Rough figures, taken from calculations and perturbed at random

Crystal  Symmetry  Case  Method  Remark  Result
monoclinic HfO2  P21/c  H–Mg defect pair (H_i–Mg_Hf)  approximate HSE  the host may rearrange around Mg_Hf–H_i(+1)  binding energy Eb (isolated defects minus complex) for (Mg_Hf–H_i)^+ from Mg_Hf^0 + H_i^+ 0.43 eV
4H-SiC  P63mc  Cl on C's site next to vanadium (V, which isn't a vacancy) on Si's site  approximate HSE  -  binding energy Eb (isolated defects minus complex) for (Cl_C–vanadium_Si)^2+ from Cl_C^2+ + vanadium_Si^0 2.36 eV
α-Al2O3  R-3c  Mg on Al's site next to N on O's site  approximate HSE  -  binding energy Eb (isolated defects minus complex) for (Mg_Al–N_O)^+ from Mg_Al^- + N_O^2+ 0.51 eV
GaN  -  Zn–Mg defect pair (ZnGa–MgGa)  approximate HSE  -  binding energy Eb (isolated defects minus complex) for (Mg_Ga–Zn_Ga)^0 from Mg_Ga^0 + Zn_Ga^0 0.38 eV
AlN  -  H–Hf defect pair (H_i–Hf_Al)  approximate HSE  at or just beyond a band edge in HSE06  trap level Et − Ev (-/2-) 5.12 eV
low quartz (SiO2)  -  Ge–C defect pair (GeSi–CO)  approximate HSE  C_O–Ge_Si(+2) has rearranged away from the named sites; C_O–Ge_Si can rearrange into a lower defect  binding energy Eb (isolated defects minus complex) for (C_O–Ge_Si)^2+ from C_O^2+ + Ge_Si^0 2 eV
InGaZnO4  P2/m  Zn–Mg defect pair (ZnGa–MgZn), an ordered alloy  approximate HSE  -  binding energy Eb (isolated defects minus complex) for (Mg_Zn–Zn_Ga)^0 from Mg_Zn^0 + Zn_Ga^0 0.29 eV
β-Si3N4  -  O–vacancy defect pair (O_i–V_Si)  approximate HSE  v_Si–O_i(-2) can rearrange into a lower defect; v_Si–O_i can rearrange into a lower defect; v_Si can rearrange into a lower defect  binding energy Eb (isolated defects minus complex) for (V_Si–O_i)^2- from V_Si^2- + O_i^0 1.63 eV
GaAs  -  Zn–S defect pair (ZnGa–SAs)  approximate HSE  -  binding energy Eb (isolated defects minus complex) for (S_As–Zn_Ga)^0 from S_As^+ + Zn_Ga^- 0.39 eV
beta-Ga2O3  -  H–Zn defect pair (H_i–Zn_Ga)  approximate HSE  -  binding energy Eb (isolated defects minus complex) for Fermi level at the host's own trapped hole's level -0.03 eV
monoclinic ZrO2  P21/c  Ta–Sc defect pair (TaZr–ScZr)  approximate HSE  the host may rearrange around Sc_Zr(+1)  binding energy Eb (isolated defects minus complex) for (Sc_Zr–Ta_Zr)^2+ from Sc_Zr^+ + Ta_Zr^+ -0.09 eV
Si  -  Li–Zn defect pair (Li_i–Zn_Si)  approximate HSE  -  trap level Et − Ev (0/-) 0.64 eV
ordered Hf0.5Zr0.5O2  Pc  Y–Mg defect pair (YHf–MgHf), an ordered alloy  approximate HSE  Mg_Hf–Y_Hf can rearrange into a lower defect; the host may rearrange around Mg_Hf(0)  binding energy Eb (isolated defects minus complex) for neutral pair from neutral constituents 0.93 eV